Y2Te2S (Cmc2_1), at 300 K by ML-r2SCAN+rVV10 → thermal-conductivity-weighted median phonon group velocity 1.81 km s⁻¹
YAu5O12 (C2/m), at 300 K by ML-r2SCAN+U+rVV10 → thermal-conductivity-weighted median phonon group velocity 2.43 km s⁻¹
TiSiMoO6 (P42nm), at 300 K by ML-r2SCAN → thermal-conductivity-weighted median phonon group velocity 4.38 km s⁻¹
ZrLa3Fr4Se16 (P2_1), at 300 K by ML-r2SCAN+rVV10 → thermal-conductivity-weighted median phonon group velocity 1.31 km s⁻¹
SrAsSbOSe2 (P2_1/m), at 300 K by ML-r2SCAN → thermal-conductivity-weighted median phonon group velocity 1.61 km s⁻¹
La8Se11S (P3m1), at 300 K by ML-r2SCAN+rVV10 → thermal-conductivity-weighted median phonon group velocity 1.73 km s⁻¹
CrFrS2 (R-3m), at 300 K by ML-r2SCAN → thermal-conductivity-weighted median phonon group velocity 2.15 km s⁻¹
CrPSe3O (C2/m), at 300 K by ML-r2SCAN+rVV10 → thermal-conductivity-weighted median phonon group velocity 2.35 km s⁻¹
InSI (P2_1/c), at 300 K by ML-r2SCAN+rVV10 → thermal-conductivity-weighted median phonon group velocity 1.23 km s⁻¹
Li2TlBi (Fm-3m), at 300 K by ML-r2SCAN → thermal-conductivity-weighted median phonon group velocity 1.41 km s⁻¹
NaIF (P4_12_12), at 300 K by ML-r2SCAN+U → thermal-conductivity-weighted median phonon group velocity 1.59 km s⁻¹
BaGa4Ta2O12 (I4/m), at 300 K by ML-r2SCAN → thermal-conductivity-weighted median phonon group velocity 2.73 km s⁻¹